Machine-learning estimates, not calculations

We ran ML-estimated r2SCAN+rVV10 on Fm-3m Ag(100) on top of P-3m1 Hf<sub>2</sub>N<sub>2</sub>S(0001) (remark: this method failed a lab check: work of separation) and found that its W<sub>sep</sub> is 1.2 J/m2.
We ran ML-estimated r2SCAN+rVV10 on Fm-3m KCl(110) on top of Fm-3m SrO(100) and found that its W<sub>sep</sub> is 0.4 J/m2.
We ran ML-estimated r2SCAN+rVV10 on Pnma PdSi(111) on top of Pm-3m ScPt<sub>3</sub>(110) and found that its W<sub>sep</sub> is 4.2 J/m2.
When the NiAl(110)/MgWO<sub>4</sub>(−111) (wolframite type) interface is calculated with ML-estimated r2SCAN+rVV10 (remark: this method failed a lab check: a work of adhesion's change between two substrates), the W<sub>sep</sub> is 0.9 J/m2.
We ran ML-estimated r2SCAN+rVV10 on the Al<sub>3</sub>Sc(111)/Si-ended Mo<sub>3</sub>Si(110) (A15 type) interface (remark: this method has passed no lab check, and failed one on pairs that react) and found that its W<sub>sep</sub> is 2.7 J/m2.
When P6<sub>3</sub>/mmc RhTe(10-10) on top of P6<sub>3</sub>/mmc AuSn(10-11) is calculated with ML-estimated r2SCAN+rVV10, the W<sub>sep</sub> is 1.2 J/m2.
We ran ML-estimated r2SCAN+rVV10 on Pm-3n Nb3Sn(100) on Pm-3m NbIr3(110) and found that its W<sub>sep</sub> is 5.5 J/m2.
We ran ML-estimated r2SCAN+rVV10 on the RuAl(110)/HfSi<sub>2</sub>(111) (C49 type) interface (remark: this method has passed no lab check, and failed one on pairs that react) and found that its W<sub>sep</sub> is 4.1 J/m2.
When Imm2 SrSi<sub>6</sub>N<sub>8</sub>(010) on top of Fddd RuAl<sub>2</sub>(001) is calculated with ML-estimated r2SCAN+rVV10, the W<sub>sep</sub> is 2.3 J/m2.
We ran ML-estimated r2SCAN+rVV10 on the Rh(001)/MgSiN<sub>2</sub>(100) (β-NaFeO2 type) interface (remark: this method failed its lab check) and found that its W<sub>sep</sub> is 2.9 J/m2.
When P6/mmm SrAg5(0001) on Pm-3m TmAu(111) is calculated with ML-estimated r2SCAN+rVV10, the W<sub>sep</sub> is 2.1 J/m2.
When Pna21 BiInO3(100) on Pm-3m CsPbBr3(110) is calculated with ML-estimated r2SCAN+rVV10, the W<sub>sep</sub> is 0.7 J/m2.